Estimates for ideal, clean interfaces

Task: estimate the surrogate r2SCAN+rVV10 result for P-3m1 Ta2C (0001) grown on P2_13 CoSi (111).
Answer: work of interfacial separation 5.3 J/m^2

Q: What does surrogate r2SCAN+rVV10 give for P6/mmm YCu5 (11-21) grown on P-3m1 CaCd2Sb2 (10-11) (remark: this method failed a lab check: work of separation)?
A: The work of interfacial separation is 1.6 J/m^2.

Task: estimate the surrogate r2SCAN+rVV10 result for Fd-3m LiGa (111) grown on P4mm PbTiO3 (100) (remark: this method failed a lab check: work of separation).
Answer: work of interfacial separation 1.6 J/m^2

Q: What does surrogate r2SCAN+rVV10 give for Im-3m Li(100) on P-3m1 MgAl2C2(0001) (remark: this method failed a lab check: work of separation)?
A: The work of interfacial separation is 1.1 J/m^2.

Task: estimate the surrogate r2SCAN+rVV10 result for I4/mmm Y2BiO2 (101) grown on P4/nmm ZrSiSe (001).
Answer: work of interfacial separation 0.8 J/m^2

Q: What does surrogate r2SCAN+rVV10 give for Fm-3m TaC (100) grown on Cmmm CdUO4 (010) (remark: this method failed a lab check: work of separation)?
A: The work of interfacial separation is 1.7 J/m^2.

Task: estimate the surrogate r2SCAN+rVV10 result for Fd-3m YIr2 (100) grown on P6_3/mmc AuSn (0001).
Answer: work of interfacial separation 3.3 J/m^2

Q: What does surrogate r2SCAN+rVV10 give for Fm-3m Ni (111) grown on R-3c Ti2O3 (11-20)?
A: The work of interfacial separation is 2.5 J/m^2.

Task: estimate the surrogate r2SCAN+rVV10 result for P42/n Zr3Si(100) on Pmmn Cu3Sn(001).
Answer: work of interfacial separation 2.8 J/m^2

Q: What does surrogate r2SCAN+rVV10 give for I4/mmm VNi3 (101) grown on P6/mmm TiB2 (10-11)?
A: The work of interfacial separation is 4.7 J/m^2.

Q: What does surrogate r2SCAN+rVV10 give for Pnma PtSi (101) grown on Fm-3m ZrC (100)?
A: The work of interfacial separation is 2.6 J/m^2.

Task: estimate the surrogate r2SCAN+rVV10 result for Fd-3m PrPt2 (110) grown on I-43d Th3Sb4 (110) (remark: this method failed a lab check: work of separation).
Answer: work of interfacial separation 2.3 J/m^2

Q: What does surrogate r2SCAN+rVV10 give for Fm-3m LaMg3(110) on P-4m2 HgCdTe2(100) [zincblende (110)] (remark: this method failed a lab check: work of separation)?
A: The work of interfacial separation is 1.6 J/m^2.

Task: estimate the surrogate r2SCAN+rVV10 result for P4_2/nmc ZrO2 (100) grown on I4/mcm CsN3 (110).
Answer: work of interfacial separation 0.4 J/m^2

Task: estimate the surrogate r2SCAN+rVV10 result for I4/mmm In(101) on P-3m1 Ni2In3(0001).
Answer: work of interfacial separation 1.6 J/m^2

Task: estimate the surrogate r2SCAN+rVV10 result for I4/mmm Bi2O2Se (103) grown on R-3m NaScO2 (0001).
Answer: work of interfacial separation 0.5 J/m^2

Q: What does surrogate r2SCAN+rVV10 give for Cmce KO (110) grown on Fm-3m Mg2Sn (110)?
A: The work of interfacial separation is 1.1 J/m^2.

Q: What does surrogate r2SCAN+rVV10 give for C2/m Pt3Si (10-1) grown on I-42m Cu2CdSnTe4 (101) (remark: this method failed a lab check: work of separation)?
A: The work of interfacial separation is 1.5 J/m^2.

Q: What does surrogate r2SCAN+rVV10 give for Pm-3n Mo3Si (110) grown on Fm-3m NaCl (100) (remark: this method failed a lab check: work of separation)?
A: The work of interfacial separation is 0.7 J/m^2.

Q: What does surrogate r2SCAN+rVV10 give for P6_3mc InN (11-20) grown on R-3m SrCN2 (01-12)?
A: The work of interfacial separation is 0.8 J/m^2.

Task: estimate the surrogate r2SCAN+rVV10 result for Fm-3m Al (100) grown on Fm-3m Pd (111).
Answer: work of interfacial separation 4.7 J/m^2

Q: What does surrogate r2SCAN+rVV10 give for Pnma YScO3 (110) grown on R-3 CaSnO3 (0001)?
A: The work of interfacial separation is 1.7 J/m^2.

Q: What does surrogate r2SCAN+rVV10 give for P4/nmm Ta2Se (001) grown on Pm-3n V3Sb (100)?
A: The work of interfacial separation is 1.7 J/m^2.

Task: estimate the surrogate r2SCAN+rVV10 result for Fd-3m Fe3O4 (100) grown on P-1 Nb2Se9 (001) (remark: this method failed a lab check: work of separation).
Answer: work of interfacial separation 0.8 J/m^2